Surrogate-model predictions

neodymium antimonide (100) (Fm-3m) grown on gallium arsenide (100) (F-43m) by ML-estimated r2SCAN+rVV10 (remark: this method failed a lab check: work of separation) → separation work 1 J/m^2
BaNbO3(110) (Pm-3m) grown on CuAu(001) (P4/mmm) by ML-estimated r2SCAN+rVV10 → separation work 1.6 J/m^2
Pt3Si(10-1) (C2/m) grown on lithium telluride (110) (Fm-3m) by ML-estimated r2SCAN+rVV10 (remark: this method failed a lab check: work of separation) → separation work 1.2 J/m^2
P-6m2 MoP(10-10) on Fm-3m CaF2(111) by ML-estimated r2SCAN+rVV10 (remark: this method failed a lab check: work of separation) → separation work 0.3 J/m^2
P21/m Ir4Si5(100) on P63/mmc Pm(0001) by ML-estimated r2SCAN+rVV10 → separation work 3.5 J/m^2
dimolybdenum nitride (101) (I41/amd) grown on copper germanide (100) (Pmmn) by ML-estimated r2SCAN+rVV10 → separation work 3.9 J/m^2
P-421m BaS3(100) on I4/mmm Ba2ZnN2(101) by ML-estimated r2SCAN+rVV10 → separation work 0.7 J/m^2
P63/mcm Zr5Al3C(10-10) on P-4m2 Si3Ge(210) [diamond structure (310)] by ML-estimated r2SCAN+rVV10 (remark: this method failed a lab check: work of separation) → separation work 3.1 J/m^2
magnesium tungstate (110) (P2/c) grown on Sr2SnS4(010) (Ama2) by ML-estimated r2SCAN+rVV10 → separation work 0.7 J/m^2
Ti2AlC(0001) (P63/mmc) grown on Ag3PSe4(010) (Pmn21) by ML-estimated r2SCAN+rVV10 (remark: this method failed a lab check: work of separation) → separation work 3.1 J/m^2
magnesium(10-10) (P63/mmc) grown on tungsten disilicide (101) (I4/mmm) by ML-estimated r2SCAN+rVV10 → separation work 2 J/m^2
Pm-3m Ca3SnO(110) on I-42d CdSnP2(110) by ML-estimated r2SCAN+rVV10 → separation work 1.2 J/m^2